ML estimates for materials that may not exist

ML-r2SCAN predicts that MgSeO4·2H2O in R3 has a shear modulus of 21 GPa.